Values estimated by a neural network for possibly hypothetical materials (not simulated directly).

[ML-r²SCAN] In3Ge4Ga (I4/mmm): electronic density of states at the Fermi level N(EF) = 0.406 per eV per atom
[ML-r²SCAN] Ge4YN4 (I4/m): 450 nm reflectance = 28.5 %
[ML-r²SCAN] Rh-Pa-Al compound Rh4PaAl (Cmmm): bare intraband plasma frequency ħω_p = 3.78 eV
[ML-r2SCAN with HSE06 band edges] monoclinic barium disilicate, Cr atom occupying a Si lattice site, under the most favorable growth conditions for the defect (remark: further charges may be stable): defect formation energy at the valence band maximum (q = +2) = -1.88 eV
[ML-r²SCAN] Tb2BiO2 (terbium bismuth oxide) (I4/mmm): spin-orbit-corrected formation energy per atom = -2.91 eV/atom
[ML-r²SCAN] Bi(BF4)F (P4/n): effective hole mass parallel to the ab plane = 2.79 mₑ
[ML-r²SCAN] Ta-Pd-Ag compound TaPd3Ag (C2/c): imaginary part of the interband dielectric function at 1 eV = 30.7
[ML-r2SCAN+rVV10 with HSE06 band edges] orthorhombic ScAlN2 (100) [wurtzite (11-20)]/tetragonal AlInAs2 (100) [zincblende (110)] heterojunction: CBO (ScAlN2 relative to AlInAs2) = 1.41 eV